Surrogate-model predictions

formula & symmetry & case & method & result \\
\hline
CuAu-type In$_{0.5}$Ga$_{0.5}$As & - & substitutional Zn impurity at the Ga site complexed with Co in an interstitial position, compositionally ordered alloy & surrogate HSE06 hybrid DFT & E$_{b}$ ($\mathrm{Zn_{Ga}}^{-1}$ + $\mathrm{Co_{i}}^{+2}$ ⇌ ($\mathrm{Zn_{Ga}}$-$\mathrm{Co_{i}}$)$^{+1}$, positive if bound) 0.75 eV \\
α-quartz SiO$_{2}$ & P3$_{2}$21, No. 154 & substitutional Re impurity at the Si site complexed with Li in an interstitial position & ML-estimated HSE06 hybrid DFT & E$_{b}$ ($\mathrm{Re_{Si}}^{+1}$ + $\mathrm{Li_{i}}^{+1}$ ⇌ ($\mathrm{Re_{Si}}$-$\mathrm{Li_{i}}$)$^{+2}$, positive if bound) -0.95 eV \\